These calculated values have been blurred a little, so none is exact

Formula & Symmetry & Case & Theory & Migration barrier in the (0 0 1) plane [eV] \\
\hline
AlN & P63mc & Mo migration by the interstitial mechanism, wurtzite, charge +2, unpaired electrons: 2 & approximate r²SCAN & 2.45 \\